Estimates for ideal, clean interfaces

- P63/mmc Zr(10-10) on P-6m2 LiPd(0001): ML-predicted r2SCAN+rVV10 work of separation per unit area 3.9 J/m2
- SrY₂O₄ (001)/InBr (010): ML-predicted r2SCAN+rVV10 work of separation per unit area 0.6 J/m2
- P4/nmm PrOI(001) on P63mc CdS(10-10): ML-predicted r2SCAN+rVV10 work of separation per unit area 0.2 J/m2
- Ag (110)/TiS₃ (001): ML-predicted r2SCAN+rVV10 (remark: this method failed a lab check: work of separation) work of separation per unit area 0.9 J/m2